However they are worded, all statements below give machine-learned estimates of the named method's results, not calculations or measurements. Some random noise has been added.

At the ML-HSE06 level, the binding energy (energy released when two neutral defects form a neutral pair) for one Ag atom in an interstitial position paired with a vacancy on the As sublattice at nearest-neighbour distance in GaAs (F-43m) is 2.9 eV.
We consider the Te_O substitutional defect in the first coordination shell of Pt substituting for Hf in HfZrO4 (Pc), for which the ML-HSE06 binding energy (drop in energy from two distant neutral defects to one neutral pair) is 2.3 eV.
As for Pt at an interstitial site added to a vacancy with three Ga on neighbouring lattice sites in Ge (Fd-3m), the attachment energy (one extra neutral interstitial joining a neutral cluster, positive if bound) with ML-HSE06 comes out at 4.2 eV.
Next is Y on Si(111) with the Cu interstitial at the interface (remark: an idealized interface), where ML-r2SCAN puts the interfacial dopant segregation energy at -2.53 eV.
The ML-HSE06 prediction for the defect-pair binding energy (all species neutral, positive for attraction) of the nearest-neighbour configuration of Ge at a site normally held by Si and the Al_i defect in zircon, ZrSiO4 is 1.17 eV.
Property: pair binding energy (neutral charge states, negative if unbound); system: a complex of the C_F substitutional defect and the Be-on-Ca substitution at nearest-neighbour separation in fluorite CaF2; ML-HSE06 value: 1.6 eV.
In the ML-HSE06 description of Ti substituting for Ge directly beside the Na_i defect in germanium, the neutral complex binding energy is about 0.46 eV.
With exchange and correlation described by ML-r2SCAN, the segregation energy (minimum dopant energy over interface sites minus its energy within the semiconductor) for Be at a site normally held by Si in the interfacial region of Cr (bcc)/Si(001) (remark: an idealized interface) is -2.1 eV.
When Ir(001) in contact with zabuyelite-type Li2CO3(001) across an interface containing 0.87 ML of H (remark: this method failed a lab check: a work of adhesion's change between two substrates) is treated with ML-r2SCAN+rVV10, the impurity-modified work of separation is 0.50 J/m².
If you need the binding energy for the nearest-neighbour configuration of Fe at a site normally held by Hf and In occupying one Hf site in monoclinic HfO2 (remark: all defects neutral), ML-HSE06 gives 0.54 eV.
